Machine-learning estimates (not calculations):

[ML-r2SCAN+rVV10] monoclinic SrNb₂O₆(101)/fcc Cu(111) junction, coincidence cell 2 (remark: this method failed a lab check): work of separation per unit area = 0.99 J m-2
[ML-PBEsol + spin-orbit coupling] cubic IrIn in Pm3̄m, No. 221: electrical resistivity at 300 K = 10.1 μΩ cm
[ML-r2SCAN+rVV10] cubic Zr₇CO₈ in Fm3̄m, No. 225: bulk modulus B_0 = 221 GPa
[ML-r2SCAN+rVV10 with HSE06 band edges] Cu(111) bonded to Hf-terminated SrHfO₃(101) (orthorhombic perovskite type): Schottky barrier to the conduction band = 2.67 eV
[ML-r2SCAN+rVV10] NiAl(110) bonded to Al-terminated Ti₂AlC(0001) (211 MAX type) (remark: this method failed a lab check): interface separation energy = 2.91 J m-2
[ML-HSE06] triclinic Ag₃ZnF₁₂ in P1̄, No. 2: electronic dielectric constant = 3.59
[ML-r2SCAN+rVV10] bcc Mo(110)/cubic CsPbBr₃(100) junction (remark: this method failed a lab check): work of separation per unit area = 1.40 J m-2
[ML-r²SCAN] orthorhombic Th₂HfO₆ in Pbcn, No. 60, (010)-oriented surface: γ_surf = 1.29 J m-2
[ML-r2SCAN with HSE06 band edges] monoclinic uranyl selenate in P2₁/c, No. 14, point defect V_O (remark: further charges may be stable): (+1/0) CTL above the VBM = 1.66 eV
[ML-r2SCAN+rVV10] Au(001) bonded to OsB₂(110) (ruthenium diboride type) (remark: this method failed a lab check): interface separation energy = 2.74 J m-2
[ML-HSE06 with spin-orbit coupling where it matters, averaged at 300 K, over all directions] hexagonal CaMg₃Cu₈Ge₄Se₁₆ in P6₃/m, No. 176: average hole effective mass (HSE06) = 1.05 m0
[ML-r2SCAN with HSE06 band edges] tetragonal BeSnAs₂ in I4̄2d, No. 122, point defect Sn_As, Δμ at the growth limit of lowest defect ΔH_f (remark: further charges may be stable): formation energy ΔE_f with the Fermi level at the center of the bandgap = 1.21 eV
[ML-G0W0 with spin-orbit coupling] orthorhombic ZnGeSiO₅ in Pnma, No. 62: predicted E_gap = 6.26 eV
[ML-rev-vdW-DF2] tetragonal Nb₆Ga₆MoPdSe₂ in P4̄m2, No. 115: predicted E_gap = 0.00 eV
[ML-r²SCAN] monoclinic Ni₃Cu₂Zn₂ in C2/m, No. 12: predicted E_gap = 0.00 eV
[ML-r2SCAN, from the Fermi surface] monoclinic Nb₂IrSi₂ in C2/m, No. 12: mean free-carrier plasma frequency ω_pl = 2.62 eV